{"compound": "Sr₆Lu₂₅Sn₉", "space_group": "P6₃/mcm", "method": "ML-DFT (r2SCAN)", "predicted band gap in the presence of spin-orbit coupling [eV]": 0.00}